Surrogate-model predictions

ML-r2SCAN+rVV10 run on Fm-3m Ni(100) on Pm-3m NdZn(110) finished: work of separation = 3.42 J/m²
ML-r2SCAN+rVV10 run on MoB2(10-14)/tetragonal YSi2(101) finished: work of separation = 2.7 J/m²
ML-r2SCAN+rVV10 run on R-3m Bi(0001) on P63/mcm Hf5Ge3(10-11) finished: work of separation = 1.45 J/m²
ML-r2SCAN+rVV10 run on LaRh2(110)/K3OI(110) (remark: this method failed a lab check: work of separation) finished: work of separation = 1.16 J/m²
ML-r2SCAN+rVV10 run on Ni(111)/Nb2O5(111) stack (remark: this method failed a lab check: a work of adhesion's change between two substrates) finished: work of separation = 1.26 J/m²
ML-r2SCAN+rVV10 run on Si3Ge(112) [diamond structure (110)]/YScO3(001) finished: work of separation = 1.96 J/m²
ML-r2SCAN+rVV10 run on Fm-3m NiSi2(110) on P42/m PdS(110) (remark: this method failed a lab check: work of separation) finished: work of separation = 1.5 J/m²
ML-r2SCAN+rVV10 run on P6322 Ni3N(11-21) on P6/mmm NbAu2(11-20) finished: work of separation = 3.87 J/m²
ML-r2SCAN+rVV10 run on Pd(110)/FeCo(110) finished: work of separation = 4.06 J/m²
ML-r2SCAN+rVV10 run on Hf(0001)/VB(101) stack (remark: this method has passed no lab check, and failed one on pairs that react) finished: work of separation = 4.56 J/m²
ML-r2SCAN+rVV10 run on TiAl(101) on Ta2C(0001) (anti-CdI2 structure) (remark: this method has passed no lab check, and failed one on pairs that react) finished: work of separation = 4.5 J/m²
ML-r2SCAN+rVV10 run on P63/mmc Os(0001) on P4132 Nb3Al2C(100) finished: work of separation = 4.78 J/m²